ML-r²SCAN predicts that CoNi₃Sb₄ (Pmma, orthorhombic) has a shear modulus G of 59 GPa.